Values estimated by a neural network for materials that may not exist (not calculations):

With ML-HSE06, we obtain for BaZrTe4O2 (Pm-3m, No. 221) a birefringence Δn of 0.620. With ML-r2SCAN and r2SCAN+rVV10, we obtain for ordered AlZn0.8Hg1.2AgTe1.6Se2.4 (P-1, No. 2) a birefringence Δn of 0.116. With ML-r2SCAN+U and HSE06, we obtain for Ti3V2O11 (titanium vanadium oxide) (C2/c, No. 15) a birefringence Δn of 0.155. Calculations on ZnIn2ZrO6 (zinc indium zirconium oxide) (P23, No. 195) with ML-r2SCANh, of the electrons alone, at long wavelengths yield a birefringence Δn of 0.012. With ML-HSE06, we obtain for CdBeGa2O5 (P21/c) a birefringence Δn of 0.036. With ML-HSE06, we obtain for SrZn2Se3S6 (R-3, No. 148) a birefringence Δn of 0.247. Calculations on MgCu2O3 (magnesium copper oxide) (Cmmm, No. 65) with ML-PBEsol+U yield a birefringence Δn of 0.604. Calculations on Sc2Te3O12 (Pbcn) with ML-HSE06 yield a birefringence Δn of 0.033.